A fitted model's guesses for known or invented materials:

When BiNb3Ti4Zr3Hf9 (P4/mmm) is calculated with ML-r2SCAN meta-GGA, the interband ε2 (1.5 eV) is 27.
We ran ML-r2SCAN meta-GGA on Y2BP (Cmcm) and found that its interband ε2 (1.5 eV) is 10.
When AgNiZr (P4/nmm) is calculated with ML-r2SCAN meta-GGA, the interband ε2 (1.5 eV) is 19.
When GaFe2Ca8 (C2/m) is calculated with ML-r2SCAN meta-GGA, the interband ε2 (1.5 eV) is 20.
When La2SbTe (Pmmn) is calculated with ML-r2SCAN+rVV10, the interband ε2 (1.5 eV) is 1.1.
When Sr3SeCd (Fmmm) is calculated with ML-r2SCAN meta-GGA, the interband ε2 (1.5 eV) is 11.
When FeMnVGe (F-43m) is calculated with ML-r2SCAN meta-GGA, the interband ε2 (1.5 eV) is 26.
When In2Rh3Co (P4/mmm) is calculated with ML-r2SCAN meta-GGA, the interband ε2 (1.5 eV) is 27.
When W3AlZr2Li (C2/m) is calculated with ML-r2SCAN meta-GGA, the interband ε2 (1.5 eV) is 27.
We ran ML-r2SCAN meta-GGA on ErCo2Ir (R-3m) and found that its interband ε2 (1.5 eV) is 36.
When CoCu2CaGe (Imm2) is calculated with ML-r2SCAN meta-GGA, the interband ε2 (1.5 eV) is 25.
We ran ML-r2SCAN meta-GGA on Mg4Pd3 (R-3) and found that its interband ε2 (1.5 eV) is 6.